ordered BaNa0.5Li0.5BiMoO6 in P2_1, no. 4
functional: ML-DFT-HSE06
estimated band gap: 3.81 eV

Ta2WSeS5 in Cm
functional: ML-DFT-HSE06
estimated band gap: 0.00 eV

NbO2F in Pc, no. 7
functional: ML-DFT-HSE06
estimated band gap: 3.91 eV

ordered K0.5Li0.5CuCl2 in I222, no. 23
functional: ML-DFT-HSE06
estimated band gap: 3.69 eV

Ce2(CN2)3 in C2/m, no. 12
functional: ML-DFT-HSE06
estimated band gap: 2.63 eV

RbAlTe2 in I-42d, no. 122
functional: ML-HSE06 with spin-orbit coupling
estimated band gap: 2.75 eV

B7Ti8RhO28 in P1, no. 1
functional: ML-DFT-HSE06
estimated band gap: 2.92 eV

PbW3S6 in P6_322, no. 182
functional: ML-DFT-HSE06
estimated band gap: 1.33 eV

K2Pu2UGeS11 in Pm, no. 6
functional: ML-DFT-HSE06
estimated band gap: 1.42 eV

SrSnS2 in C2/m, no. 12
functional: ML-DFT-HSE06
estimated band gap: 1.16 eV

TlYTe2 in R-3m, no. 166
functional: ML-G0W0 with spin-orbit coupling
estimated band gap: 1.24 eV

Hf2PdCuSn2 in I-42d, no. 122
functional: ML-DFT-HSE06
estimated band gap: 0.00 eV

Li17NpTa18O36 in P-3m1
functional: ML-DFT-HSE06
estimated band gap: 1.91 eV

Sr5La7Ag7Se18S in P1
functional: ML-HSE06 with spin-orbit coupling
estimated band gap: 1.94 eV

HfRu2Se6 in Pnnm
functional: ML-DFT-HSE06
estimated band gap: 0.95 eV

Li3O(OH) in Pnma
functional: ML-DFT-HSE06
estimated band gap: 6.27 eV